# Properties predicted by machine learning for real and hypothetical materials (not first-principles results)

| compound | symmetry | case | theory | remark | result |
|---|---|---|---|---|---|
| Cs8BaSr3Th4S16 | P2/m, #10 | at 300 K | ML-r2SCAN+rVV10 | - | isotopically pure lattice thermal conductivity 1.61 W/(m·K) |
| Mn4Ni7Ge6 | Im-3m, #229 | (100) surface plane | ML-BEEF-vdW, on RPBE's structures | - | E_ads of OH (BEEF-vdW) -0.82 eV |
| C7H13EuN2O12 | P-1, #2 | - | ML-HSE | - | estimated energy gap 3.10 eV |
| orthorhombic NiSi(011)/trigonal CaCd2P2(0001) interface | - | - | ML-r2SCAN+rVV10 with HSE06 band edges | this method failed a lab check | φBn 0.81 eV |
| amorphous InGaAlZnOx (In:Ga:Al:Zn = 65:16:12:7) | - | - | ML-r2SCAN+rVV10 | a learned potential made the glass | mass density (ρ) 6.19 g/cm3 |
| Lu3C2Sb | P63/mmc, #194 | (10-12) surface plane | ML-r²SCAN | - | electron work function 3.32 eV |
| SrHfxSn1−xO3 (x = 0.75)/KNbO3 heterojunction on LaSc0.5In0.5O3(001) | - | - | an ML model of a dielectric-dependent hybrid + spin-orbit coupling | this method failed a lab check | hole barrier from SrHf0.75Sn0.25O3 into KNbO3 -0.70 eV |
| amorphous SiBN (atomic ratio Si:B:N = 85:9:6, 2.330 g/cm3) | - | - | ML-r²SCAN | a learned potential made the glass | static dielectric constant 18.0 |
| BaSb on amorphous Al2O3 | - | - | ML-r²SCAN | a learned potential made the glass | unrelaxed W_sep 1.37 J/m² |
| CdSnGe2Te4 | P4/mmm, #123 | - | ML-r2SCAN+rVV10 | - | bulk modulus 53 GPa |
| HfAu4Al2 | R-3m, #166 | (01-15) surface plane | ML-RPBE | - | RPBE-calculated hydrogen adsorption energy ΔE_H* -0.11 eV |
| BeGe2Si3As2 | P-4m2 | Ge on Si's site | ML-HSE | further charges may be stable | ε(0/−1) − Ev 1.31 eV |
| TaNi6Al | P4/mmm, #123 | - | ML-r²SCAN | - | plasma frequency 2.16 eV |
| RbBaPO4 (rubidium barium orthophosphate) | Pnma, #62 | (001) surface plane, from the bulk band edges | ML-r²SCAN | - | E_vac − E_VBM 4.54 eV |
| NiPt2In6 | I4/mmm, #139 | - | ML-r²SCAN | - | formation enthalpy -0.44 eV per atom |
| TiAl on β-Ga2O3(-201) | - | - | ML-r2SCAN with HSE06 band edges | this method failed a lab check | φBn -0.36 eV |
| In0.75Al0.1875Ga0.0625As0.75Sb0.25/In0.5625Al0.4375As0.4375Sb0.5625 heterojunction on InP(110) | - | - | ML-HSE06 + spin-orbit coupling | this method failed a lab check | hole barrier from In0.75Al0.1875Ga0.0625As0.75Sb0.25 into In0.5625Al0.4375As0.4375Sb0.5625 -0.15 eV |
| Rb2PbGeF6 | P1, #1 | - | ML-r²SCAN | - | mh* 0.92 m_0 |
| Sc6RhSb2 | P-62m, #189 | - | ML-r²SCAN | - | formation enthalpy -0.84 eV per atom |
| Cu2PuCl8 | P-1, #2 | - | ML-r2SCAN+U | without LO-TO splitting | highest phonon wavenumber at q = 0 (without LO–TO splitting) 339 cm⁻¹ |
| amorphous hafnium silicon tantalum oxide (Si/(Hf+Si+Ta) = 0.06, Ta/(Hf+Si+Ta) = 0.04) | - | - | ML-r2SCAN+rVV10 | a learned potential made the glass | mass density (ρ) 9.05 g/cm3 |
| Ga7AlAs8 | F-43m | Li on Al's site | an ML model of the study of a defect (r2SCAN, against HSE06's band edges) | further charges may be stable | defect formation energy (DFE) with EF at the center of the band gap, under defect-favoring growth conditions 0.95 eV |
| 1L-α-In2Se3 (tetrahedral In down) in contact with Ti3C2Cl2 | - | - | ML-r2SCAN+rVV10 with HSE06 band edges | this method failed a lab check | φBn 0.59 eV |
| Cs5CoS4 | Cmc21 | - | ML-r2SCAN+rVV10 | - | shear modulus 7.0 GPa |
| Sr3Ru2O7 (SRO327) | I4/mmm, #139 | (001) surface plane | an ML model of the study of adsorption in HSE06+D4 (starting from r2SCAN's structures) | - | HSE06-D4 adsorption energy of OH 0.71 eV |
| Pd2Ge in contact with 6H-SiC(000-1) | - | - | ML-r²SCAN | - | γ_int 1.54 J/m² |
| La2Ta2NbB2O2 | C2/m, #12 | - | ML-r²SCAN | - | intrinsic resistivity at 300 K 47 uOhm cm |
| Mg6NiRh2 | P42/mnm | (111) surface | ML-RPBE | - | RPBE-calculated hydrogen adsorption energy ΔE_H* -0.55 eV |
| amorphous BSiNaOx (B:Si:Na = 47:33:20) | - | - | ML-r2SCAN+rVV10 | a learned potential made the glass | elastic modulus 39.5 GPa |
| amorphous HfYZrOx (Hf:Y:Zr = 73:21:6) | - | - | ML-r2SCAN+rVV10 | a learned potential made the glass | elastic modulus 142 GPa |
| Y2Ir2O7 | Fd-3m | (111) surface | an ML model of the study of adsorption in HSE06 (starting from r2SCAN+rVV10's structures) | - | DFT-HSE06 adsorption energy of atomic oxygen 1.10 eV |
| body-centered cubic molybdenum | - | Mo vacancy migration, path: the easiest | ML-r2SCAN on a learned potential's paths | - | diffusion energy barrier 1.42 eV |